Surrogate-model predictions

Q: What does ML-predicted DFT-HSE06 give for a C-for-O substitution adjacent to Fe at an interstitial site in baddeleyite-type hafnium(IV) oxide (remark: shallow levels aren't counted)?
A: The transition level above valence band (+8/+6) is 1.41 eV.

Task: estimate the estimated DFT-HSE06 result for an As-for-N substitution adjacent to a Ni-for-Al substitution in aluminium nitride (remark: shallow levels aren't counted).
Answer: transition level above valence band (-1/-2) 4.83 eV

Task: estimate the surrogate DFT-HSE06 result for a P-for-Si substitution adjacent to Li at an interstitial site in 4H-carborundum (P6_3mc) (remark: shallow levels aren't counted).
Answer: transition level above valence band (+2/0) 2.4 eV

Task: estimate the estimated DFT-HSE06 result for a Li-for-In substitution adjacent to a Ta-for-In substitution in indium gallium zinc oxide (P2/m) (long-range-ordered alloy) (remark: shallow levels aren't counted).
Answer: transition level above valence band (+2/+1) 0.06 eV

Task: estimate the ML-DFT-HSE06 result for a Ca-for-Ga substitution adjacent to a Ta-for-Ga substitution in gallium mononitride (remark: shallow levels aren't counted).
Answer: transition level above valence band (+1/0) 2.99 eV

Task: estimate the ML-DFT-HSE06 result for Sc on Si's site next to Sn on Si's site in alpha-quartz SiO2 (P3221) (remark: shallow levels aren't counted).
Answer: transition level above valence band (-1/-2) 7.18 eV

Q: What does ML-predicted DFT-HSE06 give for a Se-for-O substitution adjacent to a Ti-for-Hf substitution in hafnium zirconate (Pc) (long-range-ordered alloy) (remark: shallow levels aren't counted)?
A: The transition level above valence band (+2/0) is 1.93 eV.